Estimates for ideal, clean interfaces

With estimated r2SCAN+rVV10, we obtain for YZn (111) (Pm3̄m) on Na₃OCl (100) (Pm3̄m) (remark: this method failed a lab check: work of separation) a work of separation of 1.94 J m-2.